Estimates from a network trained on simulations

4H-SiC covered by amorphous Zr₀.₈Ca₀.₂O₁.₈ by ML-r²SCAN with hybrid band edges (remark: a learned potential made the glass; this method failed a lab check) -> ΔEc (Zr₀.₈Ca₀.₂O₁.₈ relative to 4H-SiC) 0.33 eV
GaN covered by amorphous Lu₀.₆Zr₀.₄O₁.₇ by ML-r²SCAN with hybrid band edges (remark: a learned potential made the glass; this method failed a lab check) -> ΔEc (Lu₀.₆Zr₀.₄O₁.₇ relative to GaN) 1.53 eV
4H-SiC covered by amorphous Nb₀.₇Si₀.₃O₁.₄₃N₀.₆₁ by ML-r²SCAN with hybrid band edges (remark: a learned potential made the glass; this method failed a lab check) -> ΔEc (Nb₀.₇Si₀.₃O₁.₄₃N₀.₆₁ relative to 4H-SiC) -0.32 eV
GaN covered by amorphous Zr₀.₇Er₀.₃O₁.₈₅ by ML-r²SCAN with hybrid band edges (remark: a learned potential made the glass; this method failed a lab check; 4f levels left out) -> ΔEc (Zr₀.₇Er₀.₃O₁.₈₅ relative to GaN) 1.41 eV
1L-WS₂ covered by amorphous Al₀.₇Ga₀.₃O₁.₅ by ML-r²SCAN with hybrid band edges (remark: a learned potential made the glass; this method failed a lab check) -> ΔEc (Al₀.₇Ga₀.₃O₁.₅ relative to WS₂) 0.96 eV
Ge covered by amorphous SiₓGe₁₋ₓO₂ (x = 0.8) by ML-r²SCAN with hybrid band edges (remark: a learned potential made the glass; this method failed a lab check) -> ΔEc (Si₀.₈Ge₀.₂O₂ relative to Ge) 3.62 eV
amorphous Ga0.6Y0.4O0.91N0.39 on Ge by ML-r²SCAN with hybrid band edges (remark: a learned potential made the glass; this method failed a lab check) -> ΔEc (Ga₀.₆Y₀.₄O₀.₉₁N₀.₃₉ relative to Ge) 1.23 eV
1L-MoTe₂ covered by amorphous HfₓZr₁₋ₓO₂ (x = 0.8) by ML-r²SCAN with hybrid band edges (remark: a learned potential made the glass; this method failed a lab check) -> ΔEc (Hf₀.₈Zr₀.₂O₂ relative to MoTe₂) 1.66 eV
GaN covered by amorphous Hf₀.₇Zn₀.₃O₁.₇ by ML-r²SCAN with hybrid band edges (remark: a learned potential made the glass; this method failed a lab check) -> ΔEc (Hf₀.₇Zn₀.₃O₁.₇ relative to GaN) 1.50 eV
1L-MoS₂ covered by amorphous ErYO₃ by ML-r²SCAN with hybrid band edges (remark: a learned potential made the glass; this method failed a lab check; 4f levels left out) -> ΔEc (ErYO₃ relative to MoS₂) 3.39 eV
GaN covered by amorphous LuO₀.₃₃N₀.₇₈ by ML-r²SCAN with hybrid band edges (remark: a learned potential made the glass; this method failed a lab check) -> ΔEc (Lu₁O₀.₃₃N₀.₇₈ relative to GaN) 0.33 eV
Si₃Ge covered by amorphous Si₀.₉Ga₀.₁O₁.₆₇N₀.₁₉ by ML-r²SCAN with hybrid band edges (remark: a learned potential made the glass; this method failed a lab check) -> ΔEc (Si₀.₉Ga₀.₁O₁.₆₇N₀.₁₉ relative to Si₃Ge) 2.83 eV
4H-SiC covered by amorphous Zr₀.₇La₀.₃O₁.₁₃N₀.₄₈ by ML-r²SCAN with hybrid band edges (remark: a learned potential made the glass; this method failed a lab check) -> ΔEc (Zr₀.₇La₀.₃O₁.₁₃N₀.₄₈ relative to 4H-SiC) -0.16 eV
SiGe covered by amorphous Nb₀.₈Zr₀.₂O₂.₄ by ML-r²SCAN with hybrid band edges (remark: a learned potential made the glass; this method failed a lab check) -> ΔEc (Nb₀.₈Zr₀.₂O₂.₄ relative to SiGe) 0.56 eV
GaSb covered by amorphous ZrₓSi₁₋ₓO₂ (x = 0.6) by ML-r²SCAN with hybrid band edges (remark: a learned potential made the glass; this method failed a lab check) -> ΔEc (Zr₀.₆Si₀.₄O₂ relative to GaSb) 2.37 eV
GaN covered by amorphous Sr₀.₈Ga₀.₂O₁.₁ by ML-r²SCAN with hybrid band edges (remark: a learned potential made the glass; this method failed a lab check) -> ΔEc (Sr₀.₈Ga₀.₂O₁.₁ relative to GaN) 1.20 eV
amorphous In2O3 on SiGe by ML-r²SCAN with hybrid band edges (remark: a learned potential made the glass; this method failed a lab check) -> ΔEc (In₂O₃ relative to SiGe) -1.35 eV
InGaP₂ covered by amorphous Nb₀.₆Sc₀.₄O₁.₈N₀.₂ by ML-r²SCAN with hybrid band edges (remark: a learned potential made the glass; this method failed a lab check) -> ΔEc (Nb₀.₆Sc₀.₄O₁.₈N₀.₂ relative to InGaP₂) 0.77 eV
amorphous Hf0.8Sr0.2O1.8 on InGaAs2 by ML-r²SCAN with hybrid band edges (remark: a learned potential made the glass; this method failed a lab check) -> ΔEc (Hf₀.₈Sr₀.₂O₁.₈ relative to InGaAs₂) 2.95 eV
GaN covered by amorphous In₀.₇Sn₀.₃O₁.₆₅ by ML-r²SCAN with hybrid band edges (remark: a learned potential made the glass; this method failed a lab check) -> ΔEc (In₀.₇Sn₀.₃O₁.₆₅ relative to GaN) -1.46 eV
Ge covered by amorphous Ba₀.₅Nb₀.₅O₁.₂₇N₀.₃₂ by ML-r²SCAN with hybrid band edges (remark: a learned potential made the glass; this method failed a lab check) -> ΔEc (Ba₀.₅Nb₀.₅O₁.₂₇N₀.₃₂ relative to Ge) 1.96 eV
4H-SiC covered by amorphous Zr₀.₆P₀.₄O₁.₆N₀.₄ by ML-r²SCAN with hybrid band edges (remark: a learned potential made the glass; this method failed a lab check) -> ΔEc (Zr₀.₆P₀.₄O₁.₆N₀.₄ relative to 4H-SiC) 1.00 eV
InP covered by amorphous Si₀.₇Zn₀.₃O₁.₇ by ML-r²SCAN with hybrid band edges, after melting in r²SCAN (remark: this method failed a lab check) -> ΔEc (Si₀.₇Zn₀.₃O₁.₇ relative to InP) 3.00 eV
4H-SiC covered by amorphous Hf₀.₈Si₀.₂O₁.₂ by ML-r²SCAN with hybrid band edges (remark: a learned potential made the glass; this method failed a lab check) -> ΔEc (Hf₀.₈Si₀.₂O₁.₂ relative to 4H-SiC) 0.89 eV
GaN covered by amorphous La₀.₉Be₀.₁O₁.₀₅N₀.₂₆ by ML-r²SCAN with hybrid band edges (remark: a learned potential made the glass; this method failed a lab check) -> ΔEc (La₀.₉Be₀.₁O₁.₀₅N₀.₂₆ relative to GaN) 0.89 eV
GaN covered by amorphous TiₓHf₁₋ₓO₂ (x = 0.9) by ML-r²SCAN with hybrid band edges (remark: a learned potential made the glass; this method failed a lab check) -> ΔEc (Ti₀.₉Hf₀.₁O₂ relative to GaN) 0.65 eV
4H-SiC covered by amorphous Ga₀.₇Hf₀.₃O₁.₄₁N₀.₁₆ by ML-r²SCAN with hybrid band edges (remark: a learned potential made the glass; this method failed a lab check) -> ΔEc (Ga₀.₇Hf₀.₃O₁.₄₁N₀.₁₆ relative to 4H-SiC) -0.34 eV
amorphous Ti0.6Er0.4O1.8 on monolayer MoSe2 by ML-r²SCAN with hybrid band edges (remark: a learned potential made the glass; this method failed a lab check; 4f levels left out) -> ΔEc (Ti₀.₆Er₀.₄O₁.₈ relative to MoSe₂) 1.12 eV
Ge covered by amorphous P₀.₇La₀.₃O₂.₂ by ML-r²SCAN with hybrid band edges (remark: a learned potential made the glass; this method failed a lab check) -> ΔEc (P₀.₇La₀.₃O₂.₂ relative to Ge) 4.53 eV
amorphous Ti0.9Dy0.1O1.95 on 4H-SiC by ML-r²SCAN with hybrid band edges (remark: a learned potential made the glass; this method failed a lab check; 4f levels left out) -> ΔEc (Ti₀.₉Dy₀.₁O₁.₉₅ relative to 4H-SiC) -0.42 eV
amorphous Zr0.8Nb0.2O2.1 on GaN by ML-r²SCAN with hybrid band edges (remark: a learned potential made the glass; this method failed a lab check) -> ΔEc (Zr₀.₈Nb₀.₂O₂.₁ relative to GaN) 1.03 eV
amorphous SrTiO3 on GaN by ML-r²SCAN with hybrid band edges (remark: a learned potential made the glass; this method failed a lab check) -> ΔEc (SrTiO₃ relative to GaN) 1.69 eV